Estimates, from a fitted model

Columns: ML-estimated Debye temperature θ_D [kelvin]; ML-estimated highest zone-centre phonon frequency [cm⁻¹]; ML-estimated thermal conductivity [W/(m K)]; ML-estimated ΔH_f [eV/atom]; ML-estimated linear expansion coefficient [10⁻⁶ K⁻¹]
Re2.7Mo2.3Si3 = 359 471 10.4 -0.36 7.4
Fe₂NiV = 448 283 26.4 -0.11 12
B₄Co₂W = 683 846 41.2 -0.34 7.8
Zn₂N₀.₉₅As₀.₀₅ = 365 505 7.3 -0.02 16
Ge₄H₁₀HgO₂ = 197 2405 1.72 -0.24 24
cubic Al₁₆Er₆Pd₇ [Fm-3m, No. 225] = 352 375 21.8 -0.80 13
Hg₀.₈₂₄₅Cd₀.₀₂₅₅V₂Te₄ = 155 260 1.03 -0.41 12
Ag₅Pd₈ = 262 199 101 -0.05 14
AsC₂La = 372 1165 10.7 -0.44 9
BaCu₂ = 175 198 32.8 -0.06 19
monoclinic I₃S₂Ti₂ [C2/m, No. 12] = 173 424 1.25 -1.17 22
TaPtGe = 253 245 5.6 -0.51 10
Rb2SrMnV2O8 = 331 922 1.43 -2.58 16
Au2Pt3Si5 = 282 424 19.0 -0.42 12
As₄Ca₂Cd₄LaSb = 243 210 1.24 -0.78 15
cubic Li₇N₄Rh [P-43n, No. 218] = 617 743 5.8 -0.53 19
Nb₀.₂₄Mn₂.₇₆ = 433 329 6.5 -0.08 17
Ce₂Mg = 163 194 6.6 -0.08 12
AuEuSi = 222 262 8.6 -0.78 14
Ge0.99Si0.01O2 = 502 936 29.9 -1.96 6.7
Au₈Lu₂Ni = 190 195 29.2 -0.49 14
Al2As2LaB = 337 709 11.7 -0.71 10
Cr₂GdNSi = 437 588 6.2 -0.80 11
AuLaTl = 174 132 9.6 -0.67 15